Predictions of a model fitted to DFT for known or invented materials (not first-principles results).

Formula	Space group	Functional	Result
ZnSnF$_{6}$	C2/c, monoclinic	ML-r²SCAN	predicted direct-gap volume deformation potential a$_{V}$ -0.13 eV
hexagonal WS$_{2}$ (0001)/orthorhombic SrN$_{6}$ (001) heterojunction	-	ML-r²SCAN+rVV10 with HSE06 band edges	CBO (WS$_{2}$ relative to SrN$_{6}$) -1.26 eV